Estimates for ideal, clean interfaces

We ran ML-estimated r²SCAN+rVV10 on Sr (001) on top of PtSi (210) (remark: this method has passed no lab check, and failed one on pairs that react) and found that its separation work is 2.18 J m-2. We ran ML-estimated r²SCAN+rVV10 on Al (100) (Fm-3m)/SnS2 (0001) (P-3m1) (remark: this method failed a lab check: work of separation) and found that its ideal work of separation (W_sep) is 1.64 J m-2. We ran ML-estimated r²SCAN+rVV10 on Pmmn CuTe(001) on Pnma YAlO3(100) (remark: this method failed a lab check: work of separation) and found that its ideal work of separation (W_sep) is 0.37 J m-2. When CaSnO3 (10-14) (R-3)/YScO3 (100) (Pnma) is calculated with ML-estimated r²SCAN+rVV10, the ideal work of separation (W_sep) is 2.31 J m-2. When CdP2 (100) (Pna21)/YScO3 (100) (Pnma) is calculated with ML-estimated r²SCAN+rVV10, the ideal work of separation (W_sep) is 0.89 J m-2. When Fm-3m Cs2PtCl6(100) on Cmc21 K2S3(010) is calculated with ML-estimated r²SCAN+rVV10, the ideal work of separation (W_sep) is 0.42 J m-2. We ran ML-estimated r²SCAN+rVV10 on Sc5Si3 (0001) (P63/mcm)/ZrRu (100) (Pm-3m) and found that its ideal work of separation (W_sep) is 4.15 J m-2. We ran ML-estimated r²SCAN+rVV10 on SrAg5 (10-10) (P6/mmm)/YSi2 (001) (I41/amd) and found that its ideal work of separation (W_sep) is 1.8 J m-2. We ran ML-estimated r²SCAN+rVV10 on La4Ti3O12 (10-14) (R-3)/ZnAl2Se4 (100) (I-4) and found that its ideal work of separation (W_sep) is 0.48 J m-2. When MnSb (10-11) (P63/mmc)/Sc5Si3 (0001) (P63/mcm) is calculated with ML-estimated r²SCAN+rVV10, the ideal work of separation (W_sep) is 2.48 J m-2. We ran ML-estimated r²SCAN+rVV10 on LiCoO2 (10-14) (R-3m)/Cu2CdSnTe4 (001) (I-42m) and found that its ideal work of separation (W_sep) is 0.51 J m-2. When LaPb3 (110) (Pm-3m)/Sc2Te3 (001) (Fddd) is calculated with ML-estimated r²SCAN+rVV10 (remark: this method failed a lab check: work of separation), the ideal work of separation (W_sep) is 0.93 J m-2. When RuB2 (110) (Pmmn)/BaWO4 (001) (I41/a) is calculated with ML-estimated r²SCAN+rVV10 (remark: this method failed a lab check: work of separation), the ideal work of separation (W_sep) is 0.84 J m-2. We ran ML-estimated r²SCAN+rVV10 on LaCuO3 (01-12) (R-3c)/MnSe (100) (Fm-3m) (remark: this method failed a lab check: work of separation) and found that its ideal work of separation (W_sep) is 2.24 J m-2. We ran ML-estimated r²SCAN+rVV10 on Fm-3m Al(100) on Im-3m Ta(110) and found that its ideal work of separation (W_sep) is 4.39 J m-2. When NbIr3 (110) (Pm-3m)/Hf2Te (001) (C2/m) is calculated with ML-estimated r²SCAN+rVV10, the ideal work of separation (W_sep) is 3.3 J m-2. When SrTe (100) (Fm-3m)/AuBr (001) (P42/ncm) is calculated with ML-estimated r²SCAN+rVV10, the ideal work of separation (W_sep) is 0.25 J m-2. We ran ML-estimated r²SCAN+rVV10 on FePt (001) (P4/mmm)/MgH2 (110) (P42/mnm) (remark: this method failed a lab check: work of separation) and found that its ideal work of separation (W_sep) is 2.8 J m-2. When Ta5Si3 (211) (I4/mcm)/Ge4As2Te7 (0001) (R-3m) is calculated with ML-estimated r²SCAN+rVV10 (remark: this method failed a lab check: work of separation), the ideal work of separation (W_sep) is 2.25 J m-2. We ran ML-estimated r²SCAN+rVV10 on Fm-3m Au(111) on Pnma Cr3C(010) and found that its ideal work of separation (W_sep) is 4.14 J m-2. When HgIn (10-14) (R-3m)/LaMg2 (100) (Fd-3m) is calculated with ML-estimated r²SCAN+rVV10, the ideal work of separation (W_sep) is 2.28 J m-2. We ran ML-estimated r²SCAN+rVV10 on SrAl4O7 (100) (C2/c)/BeO (10-10) (P63mc) and found that its ideal work of separation (W_sep) is 0.98 J m-2. When Pnma ZrGe(001) on Pnma Ni2Ge(100) is calculated with ML-estimated r²SCAN+rVV10, the ideal work of separation (W_sep) is 3.1 J m-2. When MoTe2 (001) (P21/m)/Hf5Ge3 (10-11) (P63/mcm) is calculated with ML-estimated r²SCAN+rVV10, the ideal work of separation (W_sep) is 1.56 J m-2. When TiSi2 (001) (Fddd)/PdSi (101) (Pnma) is calculated with ML-estimated r²SCAN+rVV10, the ideal work of separation (W_sep) is 2.81 J m-2. When Pt (001) on top of WB (112) is calculated with ML-estimated r²SCAN+rVV10 (remark: this method has passed no lab check, and failed one on pairs that react), the separation work is 4.62 J m-2. We ran ML-estimated r²SCAN+rVV10 on V2C (110) (Pbcn)/Mo3Ga (110) (Pm-3n) and found that its ideal work of separation (W_sep) is 6.46 J m-2. We ran ML-estimated r²SCAN+rVV10 on Al5C3N (0001) (P63/mmc)/PtF4 (110) (Fdd2) and found that its ideal work of separation (W_sep) is 1.81 J m-2. We ran ML-estimated r²SCAN+rVV10 on Ir3Si (101) (I4/mcm)/Nb6C5 (11-1) (C2/m) and found that its ideal work of separation (W_sep) is 4.09 J m-2. When I4/m Ti4O5(001) on I4/mmm CaO2(001) is calculated with ML-estimated r²SCAN+rVV10 (remark: this method failed a lab check: work of separation), the ideal work of separation (W_sep) is 5.8 J m-2. We ran ML-estimated r²SCAN+rVV10 on Al3Sc (111) on top of B-terminated YB2 (0001) (remark: this method has passed no lab check, and failed one on pairs that react) and found that its separation work is 4.34 J m-2. When R-3c AlF3(01-12) on P-3m1 Rb2PtC2(11-20) is calculated with ML-estimated r²SCAN+rVV10, the ideal work of separation (W_sep) is 0.55 J m-2.